# Neural-network predictions for known or invented materials

With ML-HSE, we obtain for monoclinic CuSc2TiO6 in #14 a predicted band gap Eg of 3.27 eV.
Calculations on monoclinic ZnGa2Se2S2 in #5 with ML-HSE yield a predicted band gap Eg of 2.86 eV.
With ML-HSE, we obtain for orthorhombic Cd2Ga4Sn4BiSb10 in #63 a predicted band gap Eg of 0.00 eV.
Calculations on orthorhombic Hf7Cu10 in #64 with ML-HSE yield a predicted band gap Eg of 0.00 eV.
With ML-HSE, we obtain for monoclinic C9H15N9OZn in #9 a predicted band gap Eg of 6.03 eV.
With ML-HSE, we obtain for triclinic La6Ga3Bi4Ir3O24 in #2 a predicted band gap Eg of 2.38 eV.
Calculations on Sr3Sb2As4 in P4/mmm with ML-HSE yield a predicted band gap Eg of 0.00 eV.
Calculations on Ag3Cr(PO4)2 in C2/m with ML-HSE yield a predicted band gap Eg of 3.35 eV.
Calculations on CsRbGa2As2O7 in Imm2 with ML-HSE yield a predicted band gap Eg of 5.01 eV.
With ML-HSE, we obtain for Rb2AgBi in Cmcm a predicted band gap Eg of 1.42 eV.
With ML-HSE, we obtain for monoclinic MnZn2NiSn2 in #12 a predicted band gap Eg of 0.00 eV.
Calculations on cubic Cd4SiS4Cl4 in #216 with ML-HSE yield a predicted band gap Eg of 2.90 eV.
Calculations on Al3Ga9Fe3PdS24 in P-1 with ML-HSE yield a predicted band gap Eg of 1.27 eV.
Calculations on triclinic Sr3Ca3Al3Fe3N10 in #2 with ML-HSE yield a predicted band gap Eg of 2.23 eV.
Calculations on rhombohedral ScWN3 in #161 with an ML model of an optimally tuned hybrid with spin-orbit coupling yield a predicted band gap Eg of 2.10 eV.
Calculations on trigonal K2Mg4GeAs2 in #144 with ML-HSE yield a predicted band gap Eg of 1.17 eV.
Calculations on orthorhombic CuPt31S32 in #71 with ML-HSE yield a predicted band gap Eg of 0.80 eV.
With ML-HSE, we obtain for monoclinic Lu5Ta15Nb8C18N6 in #15 a predicted band gap Eg of 0.00 eV.
With ML-HSE, we obtain for monoclinic Ir2InSi in #10 a predicted band gap Eg of 0.00 eV.
With ML-HSE, we obtain for monoclinic Li3GeF7 in #8 a predicted band gap Eg of 8.34 eV.
Calculations on monoclinic LaCrO4Br in #7 with ML-HSE yield a predicted band gap Eg of 2.20 eV.
Calculations on orthorhombic Mg2TiCd2SeS5 in #47 with ML-HSE06+D3 yield a predicted band gap Eg of 0.80 eV.
Calculations on trigonal Ca2MgI6 in #162 with ML-HSE yield a predicted band gap Eg of 4.49 eV.
Calculations on hexagonal BaCo3Si2 in #194 with ML-HSE yield a predicted band gap Eg of 0.00 eV.
Calculations on BaMg2MnSe4 in Cmcm with ML-HSE yield a predicted band gap Eg of 2.58 eV.
With ML-HSE, we obtain for dysprosium digermanate pyrochlore (remark: 4f levels left out) a predicted band gap Eg of 5.23 eV.
Calculations on orthorhombic K2AuSb in #63 with ML-HSE yield a predicted band gap Eg of 1.52 eV.
Calculations on orthorhombic Ti3Nb3Zn2In3O17 in #31 with ML-HSE yield a predicted band gap Eg of 2.18 eV.
Calculations on triclinic Y6Bi17HfO36 in #1 with ML-GW (G0W0 from r2SCAN) yield a predicted band gap Eg of 1.14 eV.
Calculations on rhombohedral SrY(BSe3)2 in #148 with ML-HSE yield a predicted band gap Eg of 0.00 eV.
With ML-HSE, we obtain for Ba5Bi6O18 in C2/c a predicted band gap Eg of 0.03 eV.
With ML-HSE, we obtain for trigonal Y3ScSi9N14 in #164 a predicted band gap Eg of 0.70 eV.